{"formula": "Ag2Zr(PO4)2", "sg": "P-3", "xc": "ML-r²SCAN shifted to the HSE06 gap", "Abbe number": 46.1}
{"formula": "Ba2Sr2CaZr5Se15", "sg": "Amm2", "xc": "ML-r²SCAN with independent particles and HSE06's gap", "Abbe number": 8.3}
{"formula": "C15H15ClLiN3", "sg": "Cmc21", "xc": "ML-r²SCAN+rVV10 shifted to the HSE06 gap", "Abbe number": 20.0}
{"formula": "C15H12F2N4O", "sg": "P-1", "xc": "ML-r²SCAN+rVV10 shifted to the HSE06 gap", "Abbe number": 17.1}
{"formula": "CsFeBAs3O11", "sg": "Pnma", "xc": "ML-r²SCAN+U shifted to the HSE06 gap", "Abbe number": 33.3}
{"formula": "ScTeC3I3O7", "sg": "R-3c", "xc": "ML-r²SCAN+rVV10 shifted to the HSE06 gap", "Abbe number": 7.2}
{"formula": "RaTe3O8", "sg": "C2/c", "xc": "ML-r²SCAN shifted to the HSE06 gap", "Abbe number": 25.2}
{"formula": "B5H8LiBrO4", "sg": "P1", "xc": "ML-r²SCAN+rVV10 shifted to the HSE06 gap", "Abbe number": 52.5}
{"formula": "KPbScBr6", "sg": "P-31c", "xc": "ML-r²SCAN+rVV10 shifted to the HSE06 gap", "Abbe number": 19.5}
{"formula": "NaMnP2O6", "sg": "C2/c", "xc": "ML-r²SCAN+U shifted to the HSE06 gap", "Abbe number": 67}
{"formula": "Ca2BeBa2O7", "sg": "C2/m", "xc": "ML-r²SCAN shifted to the HSE06 gap", "Abbe number": 44.3}
{"formula": "Fr2AgGaF6", "sg": "Fm-3m", "xc": "ML-r²SCAN shifted to the HSE06 gap", "Abbe number": 75}
{"formula": "CuMg(TeO4)2", "sg": "P1", "xc": "ML-r²SCAN shifted to the HSE06 gap", "Abbe number": 23.0}
{"formula": "Ag2NiCrF7", "sg": "Imma", "xc": "ML-r²SCAN+U shifted to the HSE06 gap", "Abbe number": 47.0}
{"formula": "Tl2GeBi2O8", "sg": "R-3m", "xc": "ML-r²SCAN shifted to the HSE06 gap", "Abbe number": 11.0}
{"formula": "Ca2MgTe3Se6O3", "sg": "P-3m1", "xc": "ML-r²SCAN shifted to the HSE06 gap", "Abbe number": 5.30}
{"formula": "K2SrMo2O8", "sg": "R-3m", "xc": "ML-r²SCAN shifted to the HSE06 gap", "Abbe number": 34.7}
{"formula": "C9H19BrO7", "sg": "P1", "xc": "ML-r²SCAN+rVV10 shifted to the HSE06 gap", "Abbe number": 63}
{"formula": "AgBe2AsH2", "sg": "P21/m", "xc": "ML-r²SCAN shifted to the HSE06 gap", "Abbe number": 10.5}
{"formula": "HgSO3", "sg": "Pnma", "xc": "ML-r²SCAN shifted to the HSE06 gap", "Abbe number": 26.3}
{"formula": "RbLiAs4S3O", "sg": "Pm", "xc": "ML-r²SCAN+rVV10 shifted to the HSE06 gap", "Abbe number": 7.3}
{"formula": "Cs2K3Mn5Ag5Cl20", "sg": "Pm", "xc": "ML-r²SCAN+U+rVV10 shifted to the HSE06 gap", "Abbe number": 32.6}
{"formula": "Sr3MgTa2O9", "sg": "P-3m1", "xc": "ML-r²SCAN shifted to the HSE06 gap", "Abbe number": 37.5}
{"formula": "Mg2Sr2CaTi5O15", "sg": "Amm2", "xc": "ML-r²SCAN with independent particles and HSE06's gap", "Abbe number": 23.1}
{"formula": "RbGdV4O12", "sg": "P21/c", "xc": "ML-r²SCAN shifted to the HSE06 gap", "Abbe number": 22.1}
{"formula": "Dy3NiGaO7", "sg": "P63", "xc": "ML-r²SCAN shifted to the HSE06 gap", "Abbe number": 42.8}
{"formula": "Ra2Sr3CaMg2Si4O16", "sg": "P3m1", "xc": "ML-r²SCAN shifted to the HSE06 gap", "Abbe number": 61.5}
{"formula": "Ag2HfGeO5", "sg": "Pnma", "xc": "ML-r²SCAN+rVV10 shifted to the HSE06 gap", "Abbe number": 23.6}
{"formula": "FeSeF7", "sg": "P-3m1", "xc": "ML-r²SCAN+U shifted to the HSE06 gap", "Abbe number": 20.5}
{"formula": "CsRb2ZrTlCl10", "sg": "P-31c", "xc": "ML-r²SCAN+rVV10 shifted to the HSE06 gap", "Abbe number": 19.2}
{"formula": "Be2GaPN4", "sg": "Pmn21", "xc": "ML-r²SCAN shifted to the HSE06 gap", "Abbe number": 54.5}
{"formula": "NaBi(CO3)2", "sg": "C2/c", "xc": "ML-r²SCAN shifted to the HSE06 gap + spin-orbit coupling", "Abbe number": 26.7}